amorphous Zn25.9W10Si2.7O61.4 by ML-r2SCAN (remark: a learned potential made the glass) => static dielectric constant 12
amorphous Si–Al–O–N (33.3 at.% Si, 3.7 at.% Al, 44.7 at.% O and 18.3 at.% N) by an ML model of a learned potential => density 2.6 g/cm³
Co3Te3Se4S2 in #12 by ML-r²SCAN, from the Fermi surface => mean plasma frequency 2.3 eV
BaC2 in #14, (100)-oriented surface by ML-r2SCAN => surface energy 0.4 J/m²